Values estimated by a neural network for real and hypothetical materials (not calculations):

According to an ML model of a dielectric-dependent hybrid+SOC, the AgNbO$_3$/SrZrO$_3$ heterojunction, pseudomorphic on K$_{0.5}$Ag$_{0.5}$NbO$_3$(001) (remark: this method failed a lab check) has a conduction band lineup (second layer measured from the first layer) of 2.43 eV. At the ML-HSE06 level, B incorporated on the O sublattice in AlCuO$_2$ (P6$_3$/mmc) (remark: further charges may be stable) shows a (+/0) level relative to the valence band maximum of 0.59 eV. At the ML-r2SCAN+rVV10 with HSE06 band edges level, Mg incorporated on the Cu sublattice in CuKS (Pnma) (remark: further charges may be stable) shows a (+/0) level relative to the valence band maximum of 1.94 eV. At the ML model of a dielectric-dependent hybrid+SOC level, the β-Al$_{0.25}$In$_{0.25}$Ga$_{1.5}$O$_3$/β-AlIn$_{0.25}$Ga$_{0.75}$O$_3$ heterojunction, pseudomorphic on β-Al$_{0.75}$In$_{0.25}$GaO$_3$(010) (remark: this method failed a lab check) shows a conduction band lineup (second layer measured from the first layer) of 0.63 eV. At the ML-r2SCAN+rVV10 level, a neutral Na vacancy in BiSn$_2$Na$_5$ (P4/mmm) (Na-rich chemical potentials) shows a formation enthalpy of 0.76 eV. According to ML-r2SCAN+U, Ca6TeMoO10 (P21/c) (remark: without LO-TO splitting) has a highest Γ-point phonon frequency of 703 1/cm. According to ML-r2SCAN with HSE06 band edges, O on Cl's site in Pb2NbO2(SeO3)2Cl (P21) (remark: further charges may be stable) has a (0/-) level relative to the valence band maximum of 1.22 eV. At the ML-r²SCAN level, Cd$_6$Zn$_2$Mg$_5$S$_9$O$_4$ (C2/m) shows a static dielectric constant ε$_0$ of 13.2. At the ML-HSE06 with spin-orbit coupling where it matters, over all directions level, Ba$_2$SrGePd$_4$S$_8$ (Pnma) (carriers: electrons) shows a conduction-band effective mass of 0.65 m_0. According to ML-r²SCAN, ScBiRa$_2$O$_6$ (Fm$\bar{3}$m) has an estimated energy band gap of 2.17 eV. At the ML-r2SCAN+rVV10 with HSE06 band edges level, Fe (110)/ML h-BN (remark: this method failed a lab check) shows a Schottky barrier Φ$_n$ of 2.20 eV. At the ML-r2SCAN with HSE06 band edges level, β-Ga$_2$O$_3$ (001) contacted by ScIr (remark: this method failed a lab check) shows a Schottky barrier Φ$_n$ of -0.12 eV. At the ML model of a calculation of effective masses (r2SCAN on HSE06's structure, without spin-orbit coupling) level, Cr$_2$TlKO$_8$ (P$\bar{3}$) shows a ⟨m$_h$*⟩ of 4.0 m_0. According to ML-HSE06, the (331) face of MgSe (Fm$\bar{3}$m) (from the bulk band edges) has an IP of 5.79 eV. According to ML-r2SCAN+rVV10, monoclinic CuAl (001) on delafossite PtCoO$_2$ (0001), fit 3 (remark: this method failed a lab check) has an interface separation energy of 6.12 J m-2. According to ML-r²SCAN, crystalline Ag3AlN4 on amorphous HfO2 (remark: a learned potential made the glass; this method failed a lab check) has an effective work function of 4.14 eV.